Crystal & Space group & System & Theory & Result \\
\hline
Na4RuIr3Ge4 & P-4m2 & (001) surface & ML-DFT-r2SCAN & adsorption energy of S by r2SCAN -1.3 eV \\
Sc3InAg4 & P4/mmm & (001) surface & ML-RPBE & adsorption energy of OH by RPBE -1.1 eV \\
Heusler InPd$_{2}$Tm & - & (110) slab & ML-RPBE & adsorption energy of O by RPBE -0.8 eV \\
CaPd$_{4}$Sr & #216 & (110) slab & ML-RPBE & adsorption energy of CO by RPBE -1.6 eV \\
AuHfInO$_{5}$ & #4 & (110) slab & an ML model of the study of adsorption in HSE06 (starting from r2SCAN's structures) & adsorption energy of H by HSE06 -1.7 eV \\
Pt$_{3}$Zr & #59 & (021) slab & ML-RPBE & adsorption energy of O by RPBE 0.1 eV \\
Mg16Se13S3 & P-1 & (010) surface & ML-RPBE & adsorption energy of OOH by RPBE 3.8 eV \\
GeMnW$_{2}$ & #225 & (110) slab & ML-RPBE & adsorption energy of H by RPBE -0.7 eV \\
Co$_{2}$Si$_{2}$U & #139 & (100) slab & ML-RPBE & adsorption energy of N by RPBE -1.7 eV \\
GeIr & #62 & (011) slab & ML-RPBE & adsorption energy of H by RPBE -0.4 eV \\
Ga9Ge2AuBiAs5 & C2 & (100) surface & ML-RPBE & adsorption energy of OH by RPBE -0.1 eV \\
Ga$_{4}$InPt & #11 & (001) slab & an ML model of the study of adsorption in HSE06+D4 (starting from r2SCAN's structures) & adsorption energy of S by HSE06+D4 -0.8 eV \\
Nb$_{48}$NiSi$_{15}$ & #1 & (001) slab & ML-RPBE & adsorption energy of O by RPBE -2.3 eV \\
N$_{3}$PbZr$_{4}$ & #194 & (21$\bar{3}$0) slab & ML-DFT-r2SCAN & adsorption energy of H by r2SCAN -0.8 eV \\
Be$_{15}$Co$_{8}$Ta$_{6}$ & #225 & (111) slab & ML-RPBE & adsorption energy of H by RPBE -1.0 eV \\
ScCo6Sn6 & P6/mmm & (0001) surface & an ML model of the study of adsorption in HSE06 (starting from r2SCAN's structures) & adsorption energy of S by HSE06 -1.7 eV \\